Surrogate-model predictions

o-HfO₂ in Pca2₁, No. 29, complex formed by an Y dopant on a Hf site and a vacant Hf site / surrogate HSE (remark: shallow levels aren't counted) / ε(0/−1) − Ev: 1.1 eV